A fitted model's guesses for known or invented materials

P21/m Ir4Si5(001) on Fm-3m CdF2(111), fit 3
functional: ML-r2SCAN+rVV10 with HSE06 band edges
remark: this method failed a lab check
electron barrier: 0.19 eV

Zn₂La₈Si (C2/m)
functional: ML-r2SCAN meta-GGA
plasma frequency: 2.23 eV

Zr₂N₂Se (P6₃/mmc)
functional: ML-r2SCAN meta-GGA
static permittivity: 22.0

HfCaS₃ (Pnma), (001) surface
functional: ML-r2SCAN meta-GGA
adsorption energy of NH3 by r2SCAN: -1.19 eV